According to ML-r²SCAN, tetragonal Ba₂SrCaPt (#123) has a minimum plasma frequency of 2.51 eV.